Estimates only: a machine-learned model predicted what each named method would give, and no value below is a calculation or measurement. Some random noise has been added.

Based on ML-predicted r2SCAN, the segregation energy (minimum dopant energy over interface sites minus its energy within the semiconductor) for an interface between Hf3Si2 (U3Si2 type) and Ge(111) containing a single Te atom replacing Ge (remark: an idealized interface) is estimated at -2.36 eV.
ML-predicted r2SCAN interfacial dopant segregation energy for Sn on the Ge sublattice located at the Ge(001)/Pb boundary (remark: an idealized interface): about -0.5 eV.
System: a single In atom replacing Si at the boundary between SiGe(110) and a film of Mo3Ge (remark: an idealized interface); functional: ML-predicted r2SCAN; dopant segregation energy: about -0.82 eV.
The segregation energy (dopant energy at the best interface site minus that inside the semiconductor) that ML-predicted r2SCAN assigns to the ScNiSi (relaxed from COD 1523283)/Si(111) interface with substitutional As (remark: an idealized interface) is about -1.29 eV.
According to ML-predicted r2SCAN, the segregation energy (best interface site versus semiconductor bulk, negative values favour pile-up) for the amorphous Y2O3/SiGe(001) heterointerface hosting substitutional P on the Si site (remark: an idealized interface; a learned potential made the glass) equals -1.0 eV.
The ML-predicted r2SCAN functional places the segregation energy (energy change on moving the dopant from inside the semiconductor to its most stable interface site) for Nb3Pt on Si(110) with Hf at an interstitial site at the interface (remark: an idealized interface) at about -2.6 eV.
In the ML-predicted r2SCAN description of the N_i defect at the interface of Si(110) with an overlayer of Ag (remark: an idealized interface), the segregation energy is -1.3 eV.
According to ML-predicted r2SCAN, the interfacial dopant segregation energy for the Au interstitial at the interface of Si(001) with an overlayer of NiGe (MnP type) (remark: an idealized interface) equals -2.2 eV.
Modelling the CaGe/Si(110) interface with one Pd atom in an interstitial position (remark: an idealized interface) with ML-predicted r2SCAN, one finds that the segregation energy (best interface site versus semiconductor bulk, negative values favour pile-up) is about -1.8 eV.
The ML-predicted r2SCAN functional places the dopant segregation energy for the Li_i defect at the buried interface of Ti-covered Si(001) (remark: an idealized interface) at about -0.5 eV.
Next is interstitial W located at the Ge(111)/Hf5Si3 boundary (remark: an idealized interface), where ML-predicted r2SCAN puts the segregation energy (minimum dopant energy over interface sites minus its energy within the semiconductor) at -4.6 eV.
This section concerns interstitial Ag located at the Ge(001)/Hf3Rh5 boundary (remark: an idealized interface), whose segregation energy per atom (most stable interface position minus a position inside the semiconductor) in ML-predicted r2SCAN is -2.25 eV.
The short answer is that the ML-predicted r2SCAN interface segregation energy (referenced to the dopant inside the semiconductor, negative if the best interface site attracts it) for interstitial Pd in the interfacial region of Y2Au (relaxed from COD 2018284)/Si(001) (remark: an idealized interface) is about -2.3 eV.
If you need the best-site segregation energy (interface minus semiconductor interior) for an extra Zn atom between lattice sites at the Si(111) face beneath a layer of PdGe (remark: an idealized interface), ML-predicted r2SCAN gives about -2.06 eV.
We consider the VGe2 (CrSi2 type)/Si(111) heterointerface hosting Ga on a host lattice site (remark: an idealized interface), for which the ML-predicted r2SCAN segregation energy per dopant atom is about -1.0 eV.
The entry for interstitial Ta where Ru (hcp) meets Ge(001) (remark: an idealized interface) records the ML-predicted r2SCAN interfacial dopant segregation energy as about -2.57 eV.
If ML-predicted r2SCAN is used for the Zr_i defect at the SiGe(001) face beneath a layer of ZrGe (FeB type) (remark: an idealized interface), the resulting minimum segregation energy (interface minus semiconductor interior, at the most favourable site) is about -3.0 eV.
Our ML-predicted r2SCAN estimate of the segregation energy (minimum dopant energy over interface sites minus its energy within the semiconductor) for the Zr interstitial at the interface of Si(111) with an overlayer of Ta2AlC (remark: an idealized interface) is -2.2 eV.
